Estimates for ideal, clean interfaces

* hexagonal Cr2AlC(10-10)/hexagonal ZnS(10-10): surrogate r2SCAN+rVV10 (remark: this method failed a lab check: work of separation) interface separation energy 1.09 J m-2
* orthorhombic SrCaGe(100)/cubic CdO(100): surrogate r2SCAN+rVV10 interface separation energy 1.14 J m-2
* orthorhombic NiGe(101)/hexagonal ZrTe(11-20): surrogate r2SCAN+rVV10 interface separation energy 2.35 J m-2
* hexagonal Hf3Al3C5(0001)/cubic Pt(100): surrogate r2SCAN+rVV10 interface separation energy 5.17 J m-2